Estimates from a network trained on simulations

- monoclinic Hg2Sr2MgTe5 (Cm), (0 1 0) face: ML-r²SCAN+rVV10 valence band maximum below the vacuum level 5.16 eV
- rhombohedral Na3LaBr6 (R-3), (0001) face: ML-r²SCAN+rVV10 valence band maximum below the vacuum level 7.36 eV
- tetragonal LiBa3La2InAs2O5 (I-4m2), (0 0 1) face: ML-DFT (r2SCAN) valence band maximum below the vacuum level 2.21 eV
- Be2AlO2N (P3m1), (11-20) surface: ML-r²SCAN+U valence band maximum below the vacuum level 5.77 eV
- KSb2S4 (P-1), (10-1) surface: ML-r²SCAN+rVV10 valence band maximum below the vacuum level 4.49 eV
- hexagonal Si2Te3 (P6122), (10-10) face: ML-DFT (r2SCAN) valence band maximum below the vacuum level 5.44 eV
- orthorhombic CsAgGeSe3 (P2221), (1 0 0) face: ML-DFT (r2SCAN) valence band maximum below the vacuum level 4.61 eV
- Rb2Cd3SeS3 (Pna21), (100) surface: ML-r²SCAN+rVV10 valence band maximum below the vacuum level 4.63 eV
- Cu4Co2O9 (P-3c1), (0001) surface: ML-r²SCAN+U valence band maximum below the vacuum level 6.27 eV
- orthorhombic K2Sb2S6 (Immm), (0 1 1) face: ML-r²SCAN+rVV10 valence band maximum below the vacuum level 5.38 eV
- Rb2ZrSi3O9 (P63/m), (10-10) surface: ML-DFT (r2SCAN) valence band maximum below the vacuum level 6.15 eV
- triclinic CeB2O4F (P-1), (0 0 1) face: ML-r²SCAN+rVV10 valence band maximum below the vacuum level 4.57 eV